Estimates, from a fitted model

ML-estimated high-frequency permittivity
SmCr0.8Mn0.2TeO6 = 4.0